Estimates, from a fitted model

Quick answer: CuAlCl3.25Br0.75 has a room-temperature ML-estimated band gap of 4.07 electron volts.
Quick answer: GdSiRh₂N has a room-temperature ML-estimated Poisson's ratio of 0.27.
Quick answer: Br₄Cl₃Pb₂Rb₃ has a room-temperature ML-estimated thermal conductivity of 0.0039 W/(cm K).
Quick answer: As₄MnSe₇ has a room-temperature ML-estimated optical dielectric constant of 17.0.